ML-r2SCAN gives Hf₂TaAg in P4/mmm, No. 123 a ρ_calc of 13.6 g/cm³.
ML-r2SCAN with HSE06's shift predicts that non-crystalline Zr₂₁.₇Hf₈.₅Al₃.₇O₆₆ (remark: a learned potential made the glass; this method failed a lab check) has an index of refraction (n) for 633 nm light of 2.130.
ML-r2SCAN+rVV10 predicts that C21H16FN in P-1 has a hole DOS mass mdh of 8.1 mₑ.
ML-r2SCAN+rVV10 and r2SCAN gives Sr₂ZnSbP in Cmc2₁, No. 36 a piezoelectric voltage constant g33 maximized over crystal orientation of 29 mV m/N.
ML-r2SCAN gives Fe2Pd3Mg in P4/mmm a universal anisotropic index of 0.90.
ML-r2SCAN gives Sr2YZn3 in P-43m a position of the lowest plasmon resonance of 10.7 eV.
ML-r2SCAN predicts that SrCo₃C₂ in Pm, No. 6 has a saturation magnetization of 0.003 T.
ML-r2SCAN+rVV10 predicts that O14H20N4Ga in P21 has a hole DOS mass mdh of 15.7 mₑ.
ML-r2SCAN+rVV10 gives Sr₇Pb₂Ta₂N₆ in C2/c, No. 15 a ρλ of 97 ×10⁻¹⁶ Ω m².
ML-r2SCAN+U predicts that NbVNi3O8 in Cmcm has a maximum local magnetic moment of 1.68 μB.
ML-r2SCAN gives Sr₂AgCo₃Sn₄ in P-4m2, No. 115 a cohesive energy with SOC of 3.45 eV/atom.
ML-r2SCAN+rVV10 predicts that K₆La₃Ge₂As₃P₃ in P4/mmm, No. 123 has an ε″ (interband, 0.75 eV) of 2.29.
ML-r2SCAN predicts that Ta₂Ru₂IrPtAl₂ in P-4m2, No. 115 has a density of states at the Fermi energy including spin-orbit interaction of 0.571 per eV per atom.
ML-r2SCAN predicts that LaYTiSi in R3, No. 146 has an ε″ (interband, 0.5 eV) of 56.
ML-r2SCAN predicts that Mg₄Sc₄Zn₃CoIr₆ in R3m, No. 160 has an unscreened Drude ħω_p of 3.12 eV.
ML-r2SCAN gives La₂Mg₄CoIr in Amm2, No. 38 an electronic density of states at the Fermi level N(EF) of 0.579 per eV per atom.